Estimates for ideal, clean interfaces

Compound  Theory  Remark  Result
P42/nmc HfO2(101) on F-43m BN(110)  surrogate r2SCAN+rVV10  -  work of separation (WoS) 1.47 J/m2
cubic HfC(100) on top of cubic BaMoO₃(100)  surrogate r2SCAN+rVV10  -  work of separation (WoS) 1.92 J/m2
cubic BaMoO₃(100) on top of tetragonal La₂O₂Te(102)  surrogate r2SCAN+rVV10  this method failed a lab check: work of separation  work of separation (WoS) 1.66 J/m2
zircon-type ZrSiO₄(110) on top of orthorhombic Te₂SO₇(010)  surrogate r2SCAN+rVV10  -  work of separation (WoS) 0.28 J/m2
Bi(0001) deposited on Li₂O(110)  surrogate r2SCAN+rVV10  this method failed a lab check: a work of adhesion's change between two substrates  interfacial cleavage energy 0.3 J/m2
Fm-3m Al(110) on Pm-3m Pd3Sn(110)  surrogate r2SCAN+rVV10  -  work of separation (WoS) 4.48 J/m2
hexagonal V₂AlC(0001) on top of monoclinic InTaO₄(110)  surrogate r2SCAN+rVV10  this method failed a lab check: work of separation  work of separation (WoS) 2.74 J/m2
Ca(001) deposited on TaN-terminated ε-TaN-type TaN(11−21)  surrogate r2SCAN+rVV10  this method has passed no lab check, and failed one on pairs that react  interfacial cleavage energy 1.95 J/m2
Cmc21 ZrGeTe4(010) on P4/nmm TmOI(001)  surrogate r2SCAN+rVV10  -  work of separation (WoS) 0.2 J/m2
C15 YNi₂(110) on top of rhombohedral RbSmS₂(10-14)  surrogate r2SCAN+rVV10  this method failed a lab check: work of separation  work of separation (WoS) 1.59 J/m2
I41/amd Sn(110) on I4/mmm Sm2O2Te(103)  surrogate r2SCAN+rVV10  this method failed a lab check: work of separation  work of separation (WoS) 0.7 J/m2
cubic YB₆(110) on top of hexagonal InN(11-20)  surrogate r2SCAN+rVV10  this method failed a lab check: work of separation  work of separation (WoS) 2.58 J/m2
orthorhombic Co₂Si(001) on top of B2 YAg(100)  surrogate r2SCAN+rVV10  -  work of separation (WoS) 4.03 J/m2
tetragonal Zr₂Si(001) on top of α-V₃S(110)  surrogate r2SCAN+rVV10  -  work of separation (WoS) 3.45 J/m2
trigonal SiTe₂(0001) on top of trigonal CaIr₂P₂(0001)  surrogate r2SCAN+rVV10  this method failed a lab check: work of separation  work of separation (WoS) 1.34 J/m2
CoAl(110) deposited on MoSi-terminated Mo₃Si(001)  surrogate r2SCAN+rVV10  this method has passed no lab check, and failed one on pairs that react  interfacial cleavage energy 4.06 J/m2
Fm-3m Pb(100) on Fm-3m LaBi(100)  surrogate r2SCAN+rVV10  -  work of separation (WoS) 0.83 J/m2
hexagonal FeSn(10-10) on top of fcc Pt(110)  surrogate r2SCAN+rVV10  -  work of separation (WoS) 3.76 J/m2
V(110) on BaWO4(001) (scheelite structure)  surrogate r2SCAN+rVV10  this method failed a lab check: a work of adhesion's change between two substrates  interfacial cleavage energy 1.71 J/m2
cubic MgS(100) on top of orthorhombic SrSnO₃(010)  surrogate r2SCAN+rVV10  -  work of separation (WoS) 0.92 J/m2
cubic YB₁₂(111) on top of MAX-phase Ti₂GaN(0001)  surrogate r2SCAN+rVV10  -  work of separation (WoS) 8.61 J/m2
cubic Ca₃BiN(100) on top of cubic Ar(111)  surrogate r2SCAN+rVV10  -  work of separation (WoS) 0.13 J/m2
rhombohedral Bi₃Se₄(0001) on top of hexagonal Pt₂B(0001)  surrogate r2SCAN+rVV10  -  work of separation (WoS) 1.47 J/m2
Fm-3m Au(100) on I4/mmm CaO2(001)  surrogate r2SCAN+rVV10  this method failed a lab check: work of separation  work of separation (WoS) 0.78 J/m2